Estimated by a model fitted to DFT

Calculations on trigonal Zr5Te6(10-11) on cubic YPd3(110) with ML-r²SCAN+rVV10 yield a work of separation of 2.06 J/m².
With ML-r²SCAN+rVV10, we obtain for hexagonal Re(0001) on TiO2(100) [P42/mnm] (remark: this method failed a lab check: work of separation) a work of separation of 1.52 J/m².
Calculations on Co(0001)/BiOCl(001) (matlockite structure) with ML-r²SCAN+rVV10 (remark: this method failed a lab check: a work of adhesion's change between two substrates) yield a work of separation of 0.47 J/m².
Calculations on Fm-3m Rb2TeCl6(110) on Pm-3m RbAu(110) with ML-r²SCAN+rVV10 yield a work of separation of 0.29 J/m².